Read every value below as a machine-learned estimate of what the stated method would give, not as a calculation or measurement. Some random noise has been added.

For a single Al atom replacing Ge located at the Ge(111)/Ag boundary (remark: an idealized interface), surrogate r2SCAN gives the solute segregation energy (energy with the dopant at its preferred interface site less that with it in the semiconductor) as -0.3 eV.
With exchange and correlation described by surrogate r2SCAN, the segregation energy (negative when the best interface site is more stable than a site inside the semiconductor) for Sn substituting for Si at the interface between ZrOs and Si(001) (remark: an idealized interface) is -0.6 eV.
The bulk-to-interface transfer energy (dopant energy at the best interface site minus that in the semiconductor) for one Na atom in an interstitial position at the boundary between Si(001) and a film of amorphous Ba0.8La0.2O1.1 (remark: an idealized interface; a learned potential made the glass), according to surrogate r2SCAN, is -2.1 eV.
The surrogate r2SCAN functional places the dopant segregation energy (best interface site relative to the semiconductor interior, negative if the interface is preferred) for Be at a site normally held by Si at the plane of contact between Yb3Ge5 and Si(111) (remark: an idealized interface) at about -1.40 eV.
Result for the Sn_Si substitutional defect at the junction of Os and Si(001) (remark: an idealized interface), surrogate r2SCAN level, interfacial segregation energy (energy at the preferred interface site, taking the semiconductor interior as zero): -1.08 eV.
This section concerns an interface between Ti2N and SiGe(001) containing an interstitial B atom (remark: an idealized interface), whose segregation energy (best interface site versus semiconductor bulk, negative values favour pile-up) in surrogate r2SCAN is about -2.28 eV.
